Surrogate-model predictions for known or invented materials (not calculations).

According to ML-r2SCAN shifted to the HSE06 gap, Lu2CaO4 (space group #62) has a refractive index n in the crystallographic c direction at λ = 589 nm of 2.0. At the ML-r2SCAN+U+rVV10 shifted to the HSE06 gap level, AlMn3I7 (space group #148) shows a refractive index n in the crystallographic c direction at λ = 589 nm of 2.4. According to ML-r2SCAN shifted to the HSE06 gap, YOH (space group #14) has a refractive index n in the crystallographic c direction at λ = 589 nm of 2.1. At the ML-r2SCAN shifted to the HSE06 gap level, NbTaNa2Se4 (space group #187) shows a refractive index n in the crystallographic c direction at λ = 589 nm of 3.1. According to ML-r2SCAN+U shifted to the HSE06 gap, Cu3NiO6H6I2 (space group #62) has a refractive index n in the crystallographic c direction at λ = 589 nm of 2.0. At the ML-r2SCAN+rVV10 shifted to the HSE06 gap level, C10H10ClNO3 (space group #4) shows a refractive index n in the crystallographic c direction at λ = 589 nm of 1.8. According to ML-r2SCAN shifted to the HSE06 gap, LuAg2InS4 (space group Imma) has a refractive index n in the crystallographic c direction at λ = 589 nm of 3.1. At the ML-r2SCAN+rVV10 shifted to the HSE06 gap level, SrLa2Se4 (space group Imma) shows a refractive index n in the crystallographic c direction at λ = 589 nm of 2.6.